Surrogate-model predictions

| formula | theory | interfacial work of separation [J m-2] |
|---|---|---|
| lead telluride (100)/lead sulfide (110) stack | ML-estimated r²SCAN+rVV10 | 0.47 |